According to ML-DFT-r2SCAN, TiRhPdNb (I-4m2) has an elastic modulus c66 of 105 GPa.

At the ML-r2SCAN + spin-orbit coupling level, KGaSeS (I212121) shows a k-linear spin-splitting coefficient of the valence band of 0.128 eV Å.

At the ML-r2SCAN+rVV10 level, Ba2NiAsP (Pmmn) shows a VLT (10 nm film) of 48 %.

At the ML-r2SCAN+rVV10 shifted to the HSE06 gap level, AmIn3Br6 (P21/c) shows a V-number of 13.

According to ML-r2SCAN+rVV10, C7H3N2KO6 (P3121) has a predicted direct-gap volume deformation potential aV of 0.6 eV.

At the ML-DFT-r2SCAN level, Sc7WMo12O48 (P1) shows a hole polaron coupling constant (Froehlich alpha) of 7.

According to ML-r2SCAN+U, TlCaCrF6 (P-31c) (temperature: 300 K) has a phonon thermal diffusivity of 0.4 mm²/s.

At the ML-DFT-r2SCAN level, TmRh2N2 (I4/mmm) shows an elastic modulus c66 of 131 GPa.

At the ML-DFT-r2SCAN level, Cu5AlSi (Cm) shows an unscreened Drude plasma energy of 7.0 eV.

According to ML-r2SCAN+U shifted to the HSE06 gap, Mn3Si3O10 (C2/c) has a V-number of 17.

At the ML-DFT-r2SCAN level, Sr2Pt2Ga3 (P21212) shows a Fermi-surface rms average of vF of 4.3 ×10⁵ m/s.

At the ML-DFT-HSE06 level, the (100) N2H2F3KO4Se surface (P21/c) (from the bulk band edges) shows a CBM depth below vacuum of 2.1 eV.